Estimated by a model fitted to DFT

Compound, Method, Remark, Work of separation [J/m²]
Ho (10-10) (P6_3/mmc) on top of NaLuS2 (10-14) (R-3m), ML-r2SCAN+rVV10, this method failed a lab check: work of separation, 1.12
interface between Ni (001) and MgB2 (10−11) (aluminium diboride structure), ML-r2SCAN+rVV10, "this method has passed no lab check, and failed one on pairs that react", 4.25
LuIr2 (110) (Fd-3m) on top of GdGaO3 (100) (Pnma), ML-r2SCAN+rVV10, this method failed a lab check: work of separation, 2.66
GaSb (100) (F-43m) on top of AgAlSe2 (101) (I-42d), ML-r2SCAN+rVV10, -, 0.74
TmMg (100) (Pm-3m) on top of CoPt (001) (P4/mmm), ML-r2SCAN+rVV10, -, 4.48
P-3m1 Ho2O2Se(0001) on F-43m BP(110), ML-r2SCAN+rVV10, -, 0.94
Fm-3m LaMg3(100) on R-3m Bi2GeTe4(0001), ML-r2SCAN+rVV10, this method failed a lab check: work of separation, 1.78
Sr2PdO3 (001) (Immm) on top of NaLuS2 (0001) (R-3m), ML-r2SCAN+rVV10, -, 0.73